A fitted model's guesses for materials that may not exist (not first-principles results)

According to ML-r2SCAN+rVV10, amorphous Ta45B30Zr25 oxide (remark: a learned potential made the glass) has an energy of formation from the elements of -3.03 eV per atom.

According to ML-r2SCAN+rVV10, amorphous ZrMgTiOx (Zr:Mg:Ti = 62:30:8) (remark: a learned potential made the glass) has an energy of formation from the elements of -3.47 eV per atom.